Estimates for ideal, clean interfaces

Compound; Theory; Interface separation energy [J/m2]
Sr2PdO3(001) [Immm] on top of CuGaSe2(110) [I-42d]; surrogate r2SCAN+rVV10; 0.57